Approximate values: calculated results with some random noise added.

The short answer is that the approximate HSE06 metastable charge-state transition level (-/0) referenced to the VBM for the sodium-sodium pair (Na_Sr–Na_Sr) in tetragonal TiSrO3 (I4/mcm) (remark: sensitive to the host's soft mode; the perfect host can distort, which the reference lacks; the host may rearrange around Na_Sr–Na_Sr(0)) is about 0.75 eV.
Approximate r2SCAN | a vacancy of Ge next to interstitial F in zinc-blende SiGe (F-43m, an ordered alloy) (remark: v_Ge–F_i(+1) can rearrange into a lower defect; v_Ge–F_i(0) can rearrange into a lower defect; v_Ge–F_i can rearrange into a lower defect) | metastable charge-state transition level (0/+) referenced to the VBM | about 0.49 eV
Question: For Al on Si's site next to P on Si's site in HfSiO4 (I41/amd), what is the metastable charge-state transition level (-/0) referenced to the VBM in approximate HSE06? Answer: about 6.81 eV.
In the case of Y on Sn's site next to Y on Sn's site in α-SnO (P4/nmm), the metastable charge-state transition level (0/+) referenced to the VBM from approximate HSE06 is 0.7 eV.
If approximate r2SCAN is used for gallium incorporated on the aluminum sublattice (Ga_Al) in α-Al2O3 (R-3c), the resulting metastable charge-state transition level (-/0) referenced to the VBM is about 7.2 eV.
[approximate r2SCAN] The metastable charge-state transition level (3-/2-) referenced to the VBM for the lithium-lithium pair (Li_Ga–Li_Ga) in β-Ga2O3 (C2/m) is 1.45 eV.
This section concerns the nitrogen vacancy (V_N) in GaN, whose metastable charge-state transition level (2+/3+) referenced to the VBM in approximate r2SCAN is about -0.35 eV.
